Estimated by a model fitted to DFT

## h-BN, vanadium interstitial neighboring a substitutional Si impurity at the B site
surrogate DFT-HSE06 results
remark: shallow levels aren't counted
ε(+/0) − E$_{v}$: 3.55 eV

## diamond-cubic Ge (space group Fd-3m), Li on Ge's site next to interstitial O
ML-estimated DFT-HSE06 results
pair binding energy for neutral pair from neutral constituents (positive = bound): 1.18 eV